Crystal; Functional; Remark; Result
junction between lanthanum aluminate and potassium tantalate on a (001) SrTiO3 substrate; an ML model of a dielectric-dependent hybrid + SOC; this method failed a lab check; electron barrier from LaAlO3 into KTaO3 -1.79 eV
junction between Ba0.5Ca0.5Zr0.75Hf0.25O3 and Ba0.5Sr0.5Zr0.25Hf0.75O3 on a (001) LaInO3 substrate; an ML model of a dielectric-dependent hybrid + SOC; this method failed a lab check; electron barrier from Ba0.5Ca0.5Zr0.75Hf0.25O3 into Ba0.5Sr0.5Zr0.25Hf0.75O3 0.24 eV
junction between lead hafnate and CaHf0.5Sn0.5O3 on a (001) SrHfO3 substrate; an ML model of a dielectric-dependent hybrid + SOC; this method failed a lab check; electron barrier from PbHfO3 into CaHf0.5Sn0.5O3 1.68 eV
KTa0.5Nb0.5O3/BaSn0.5Ge0.5O3 on Sr0.5Ca0.5SnO3(001); an ML model of a dielectric-dependent hybrid + SOC; this method failed a lab check; electron barrier from KTa0.5Nb0.5O3 into BaSn0.5Ge0.5O3 -1.29 eV
Sr0.5Pb0.5TiO3/SrHfO3 on PbTiO3(001); an ML model of a dielectric-dependent hybrid + SOC; this method failed a lab check; electron barrier from Sr0.5Pb0.5TiO3 into SrHfO3 2.30 eV
junction between Sr0.5Pb0.5TiO3 and K0.5Na0.5SbO3 on a (001) KTaO3 substrate; an ML model of a dielectric-dependent hybrid + SOC; this method failed a lab check; electron barrier from Sr0.5Pb0.5TiO3 into K0.5Na0.5SbO3 -2.10 eV
junction between lead titanate and Ba0.5Ca0.5Sn0.75Ti0.25O3 on a (001) CaZr0.5Ge0.5O3 substrate; an ML model of a dielectric-dependent hybrid + SOC; this method failed a lab check; electron barrier from PbTiO3 into Ba0.5Ca0.5Sn0.75Ti0.25O3 1.18 eV
PbZr0.25Ge0.75O3/AgTaO3 on AgNbO3(001); an ML model of a dielectric-dependent hybrid + SOC; this method failed a lab check; electron barrier from PbZr0.25Ge0.75O3 into AgTaO3 -0.07 eV
junction between barium stannate and Ba0.5Pb0.5Hf0.5Ti0.5O3 on a (001) LaScO3 substrate; an ML model of a dielectric-dependent hybrid + SOC; this method failed a lab check; electron barrier from BaSnO3 into Ba0.5Pb0.5Hf0.5Ti0.5O3 1.32 eV
junction between β-(Al0.375Ga0.625)2O3 and β-AlIn0.5Ga0.5O3 on a (010) β-Al0.75Ga1.25O3 substrate; an ML model of a dielectric-dependent hybrid + SOC; this method failed a lab check; electron barrier from β-Al0.75Ga1.25O3 into β-AlIn0.5Ga0.5O3 -0.87 eV
junction between Sr0.5Pb0.5SnO3 and silver niobate on a (001) BiScO3 substrate; an ML model of a dielectric-dependent hybrid + SOC; this method failed a lab check; electron barrier from Sr0.5Pb0.5SnO3 into AgNbO3 -0.89 eV
junction between SrHf0.5Sn0.5O3 and La0.5Y0.5ScO3 on a (001) KNbO3 substrate; an ML model of a dielectric-dependent hybrid + SOC; this method failed a lab check; electron barrier from SrHf0.5Sn0.5O3 into La0.5Y0.5ScO3 0.14 eV
junction between β-Al0.5In0.5GaO3 and β-Ga2O3 on a (010) β-Al0.5Ga1.5O3 substrate; an ML model of a dielectric-dependent hybrid + SOC; this method failed a lab check; electron barrier from β-Al0.5In0.5GaO3 into β-Ga2O3 0.16 eV
NaSbO3/AgTa0.25Nb0.75O3 on NdGaO3(001); an ML model of a dielectric-dependent hybrid + SOC; this method failed a lab check; electron barrier from NaSbO3 into AgTa0.25Nb0.75O3 0.41 eV
K0.5Na0.5Ta0.5Nb0.5O3/K0.5Na0.5SbO3 on LSAT(001); an ML model of a dielectric-dependent hybrid + SOC; this method failed a lab check; electron barrier from K0.5Na0.5Ta0.5Nb0.5O3 into K0.5Na0.5SbO3 -1.35 eV
junction between sodium niobate and lanthanum scandate on a (001) SrZrO3 substrate; an ML model of a dielectric-dependent hybrid + SOC; this method failed a lab check; electron barrier from NaNbO3 into LaScO3 2.87 eV